Estimates for ideal, clean interfaces

ScB2(11-20) deposited on Sn(110) by ML-r²SCAN+rVV10 → work of separation 2.2 J m⁻²
Ti2InN(0001) deposited on Nb4N5(100) by ML-r²SCAN+rVV10 → work of separation 4.3 J m⁻²